Estimates for ideal, clean interfaces

formula & functional & remark & interfacial work of separation [J/m2] \\
\hline
HoHg(111) [Pm-3m] on top of CaTe(100) [Fm-3m] & estimated r2SCAN+rVV10 & this method failed a lab check: work of separation & 1 \\